Calculated results with some random noise added

According to approximate hybrid DFT (HSE06), the Al-vacancy pair (Al_{Zn}–Va_{Zn}) in cubic ZnTe has a transition level below conduction band (0/-1) of 1.59 eV.
At the approximate hybrid DFT (HSE06) level, the F-N pair (F_{O}–N_{O}) in o-HfO2 (space group Pca2_1) shows a transition level below conduction band (+4/+2) of 4.41 eV.
According to approximate hybrid DFT (HSE06), the Al-vacancy pair (Al_{Zr}–Va_{O}) in ordered Hf0.5Zr0.5O2 (space group Pc) (alloy in an ordered configuration) has a transition level below conduction band (+1/0) of 1.72 eV.
According to approximate hybrid DFT (HSE06), the B-vacancy pair (B_{N}–Va_{N}) in h-BN (remark: B_N–v_N(-1) has rearranged away from the named sites; B_N–v_N(-2) has rearranged away from the named sites) has a transition level below conduction band (-1/-2) of 0.46 eV.
According to approximate hybrid DFT (HSE06), the F-Ge pair (F_{O}–Ge_{La}) in A-La2O3 (remark: the host may rearrange around F_O–Ge_La(-2)) has a transition level below conduction band (0/-2) of 0.41 eV.
According to approximate hybrid DFT (HSE06), the C-N pair (C_{Al}–N_{O}) in alpha-Al2O3 (space group R-3c) (remark: C_Al–N_O(+4) has rearranged away from the named sites) has a transition level below conduction band (+4/0) of 7.08 eV.
At the approximate hybrid DFT (HSE06) level, the vacancy-vacancy pair (Va_{O}–Va_{O}) in tetragonal rutile SnO2 (remark: v_O–v_O(+4) may not be converged) shows a transition level below conduction band (+4/+2) of 1.42 eV.
According to approximate hybrid DFT (HSE06), the P-C pair (P_{Si}–C_{i}) in c-Si has a transition level below conduction band (0/-1) of 0.29 eV.